Estimated by a model fitted to DFT

We ran surrogate HSE06 on the Si_Al-Ti_Al pair in θ-Al2O3 (C2/m) and found that its charge-conserving binding energy for Si_Al(+1) + Ti_Al(0) → Si_Al–Ti_Al(+1) is 0.11 eV. We ran ML-estimated HSE06 on interstitially diffusing N in charge state -1 in YF3 (orthorhombic) and found that its diffusion barrier is 0.91 eV. When the nearest-neighbour configuration of substitutional Ge on the Si site and interstitial Mn in diamond cubic Si (Fd-3m) is calculated with ML-predicted HSE06 (remark: shallow levels aren't counted), the position of the +1/0 level above the VBM is 1 eV. When the Sc_Si substitutional defect in the first coordination shell of Y substituting for Si in sinoite (Si2N2O) is calculated with estimated HSE06 (remark: shallow levels aren't counted), the (+1/0) level measured from the valence band maximum is 0.53 eV.